Estimated by a model fitted to DFT

estimated HSE06 predicts that the La_C–V_C complex [+3] in SiC (P63mc) (4H) has a migration barrier of 4.82 eV.